an ML model of a dielectric-dependent hybrid with spin–orbit coupling gives the junction between lanthanum gallate and AgNb0.5Ta0.5O3 grown on SrZr0.5Ti0.5O3(001) (remark: this method failed a lab check) a hole barrier from the first layer into the second of -0.7 eV.
an ML model of a dielectric-dependent hybrid with spin–orbit coupling gives the junction between Pb0.5Ba0.5HfO3 and calcium hafnate grown on AgSbO3(001) (remark: this method failed a lab check) a hole barrier from the first layer into the second of 0.9 eV.
an ML model of a dielectric-dependent hybrid with spin–orbit coupling predicts that the junction between β-In0.25Al0.75GaO3 and β-Al0.5In0.25Ga1.25O3 grown on β-AlIn0.25Ga0.75O3(010) (remark: this method failed a lab check) has a hole barrier from the first layer into the second of -0.1 eV.
an ML model of a dielectric-dependent hybrid with spin–orbit coupling predicts that the junction between BaTi0.75Hf0.25O3 and Bi0.5La0.5InO3 grown on BaHf0.75Sn0.25O3(001) (remark: this method failed a lab check) has a hole barrier from the first layer into the second of -0.4 eV.
an ML model of a dielectric-dependent hybrid with spin–orbit coupling gives the junction between Ca0.5Sr0.5SnO3 and potassium niobate grown on BaTi0.5Ge0.5O3(001) (remark: this method failed a lab check) a hole barrier from the first layer into the second of -0.7 eV.
an ML model of a dielectric-dependent hybrid with spin–orbit coupling predicts that PbSnO3/CaHf0.5Ti0.5O3 on KTa0.25Nb0.75O3(001) (remark: this method failed a lab check) has a hole barrier from the first layer into the second of 0.7 eV.
an ML model of a dielectric-dependent hybrid with spin–orbit coupling predicts that β-Al0.75In0.25GaO3/β-Al1.5In0.5O3 on β-AlGaO3(001) (remark: this method failed a lab check) has a hole barrier from the first layer into the second of 0.2 eV.
an ML model of a dielectric-dependent hybrid with spin–orbit coupling gives the junction between β-Ga1.5Al0.5O3 and β-Al0.5In0.25Ga1.25O3 grown on β-Al0.5Ga1.5O3(001) (remark: this method failed a lab check) a hole barrier from the first layer into the second of -0.1 eV.